Values estimated by a neural network for materials that may not exist (not simulated directly)

| Compound | Space group | Theory | Remark | Predicted band gap [eV] |
|---|---|---|---|---|
| rhombohedral ThBiCa2O6 | No. 146 | ML-DFT-HSE06 | - | 2.43 |
| Ta3GaH4O8 | P-1 | ML-GW (G0W0 from r²SCAN) | - | 3.52 |
| trigonal Yb6Si2Ni3PPt18 | No. 157 | ML-DFT-HSE06 | - | 0.00 |
| orthorhombic Cd2CaF6 | No. 20 | ML-HSE06+D3 | - | 6.09 |
| monoclinic LiNaRbBr3 | No. 11 | ML-DFT-HSE06 | - | 5.42 |
| Sr3OTe2 | C2/c | ML-DFT-HSE06 | - | 2.98 |
| RbHfF5 | Immm | ML-DFT-HSE06 | - | 8.96 |
| CdTm2S4 thiospinel | - | ML-DD-RSH-CAM | 4f levels left out | 2.78 |
| rhombohedral Cu3Rb3Sb2 | No. 166 | ML-DFT-HSE06 | - | 1.91 |
| monoclinic Cd3Ca10Sr2Ge10O35 | No. 4 | ML-DD-r²SCANH | - | 6.03 |
| orthorhombic ScNaCs2P2 | No. 38 | ML-DFT-HSE06 | - | 1.86 |
| monoclinic BiYCs2Se4 | No. 10 | ML-DFT-HSE06 | - | 2.29 |